Machine-learning estimates for known or invented materials

ML-r2SCAN+U, with PBEsol+U's ε∞ run on Be19SrO20 (space group P42/mmc) finished: static dielectric constant = 7.9
ML-r2SCAN+U and HSE06 run on ZnFe₂O₄ (space group P3m1, trigonal) finished: static dielectric constant = 16.8